Estimates, from a fitted model

For each compound: ML-estimated bulk modulus K [GPa]; ML-estimated tensile modulus [GPa]; ML-estimated thermal conductivity [W/(m K)]; ML-estimated melting point [K]; ML-estimated enthalpy of formation [eV/at.]
Ta0.34W0.66B, 336, 549, 41.7, 3064, -0.56
GdO3Yb, 150, 185, 3.67, 2549, -3.8
Ag5CoHO4, 72, 44.8, 1.14, 928, -0.51
Gd5Ga2.6Al0.4, 55, 76, 3.27, 1403, -0.58
I2O7, 28.2, 58, 5.6, 465, -0.14
AsErO4, 144, 160, 9.2, 1948, -2.7
titanium(IV) sulfite, 22.6, 46.3, 2.68, 717, -1.9
cubic EuIr2 (#227), 175, 173, 11.1, 2115, -0.58